# Output of a DFT surrogate for known or invented materials (not calculations)

Calculations on the β-Al<sub>1.25</sub>In<sub>0.5</sub>Ga<sub>0.25</sub>O<sub>3</sub>–β-(Al<sub>0.75</sub>In<sub>0.25</sub>)<sub>2</sub>O<sub>3</sub> heterointerface, pseudomorphic on β-Al<sub>1.25</sub>In<sub>0.5</sub>Ga<sub>0.25</sub>O<sub>3</sub>(−201) with an ML model of a dielectric-dependent hybrid with spin–orbit coupling (remark: this method failed a lab check) yield a conduction band offset E<sub>c</sub>(β-Al<sub>1.5</sub>In<sub>0.5</sub>O<sub>3</sub>) − E<sub>c</sub>(β-Al<sub>1.25</sub>In<sub>0.5</sub>Ga<sub>0.25</sub>O<sub>3</sub>) of 0.36 eV.

Calculations on Cl15 H3 Hg2 K4 Tl2 Zn1 (space group C2) with ML-r2SCAN+rVV10 yield a formation enthalpy of -1.35 eV per atom.

With ML-r2SCAN with HSE06 band edges, we obtain for ScAu on GaAs(110) (remark: this method failed a lab check) an electron injection barrier of 0.45 eV.

With ML-r2SCAN meta-GGA, we obtain for O6 Sr1 V2 (space group P2<sub>1</sub>/c) a modulus of rigidity (G) of 47.7 GPa.

Calculations on InTiIrO6 (space group P42nm) with ML-r2SCAN meta-GGA yield a modulus of rigidity (G) of 86 GPa.

With ML-HSE06 hybrid DFT, we obtain for Cu1 Mg2 Sc1 Te4 (space group I-42m) an estimated electronic band gap of 2.42 eV.

With ML-r2SCAN meta-GGA, we obtain for Re on top of a-HfO<sub>2</sub> (remark: a learned potential made the glass) a work of separation W<sub>sep</sub> without relaxation of 2.69 J/m².

With ML-r2SCAN+U+rVV10, we obtain for Ag1 I6 Li1 Mn1 Ni1 (space group P2/c) (remark: without LO-TO splitting) an ω<sub>max</sub>(Γ) of 243 cm-1.